Estimates for ideal, clean interfaces

I41md TaP(101) on Fm-3m TaC(100) by surrogate r²SCAN+rVV10 → separation work 2.24 J/m2
Im-3m Nb(110) on Pmn21 Cu2ZnSiS4(010) by surrogate r²SCAN+rVV10 (remark: this method failed a lab check: work of separation) → separation work 1.95 J/m2
Cmcm HfGe2(021) on Pm-3m SrTiO3(110) by surrogate r²SCAN+rVV10 (remark: this method failed a lab check: work of separation) → separation work 1.18 J/m2
ZrSi(001)/Pt(111) interface by surrogate r²SCAN+rVV10 → separation work 4.64 J/m2
RhSi(100)/TaSb2(10-1) interface by surrogate r²SCAN+rVV10 → separation work 1.34 J/m2
Mg(10-10)/CoSi2(110) interface by surrogate r²SCAN+rVV10 → separation work 2.4 J/m2
YMg(100)/FeAl3Si2(001) interface by surrogate r²SCAN+rVV10 → separation work 2.79 J/m2
TaON(111)/InS(100) interface by surrogate r²SCAN+rVV10 → separation work 0.45 J/m2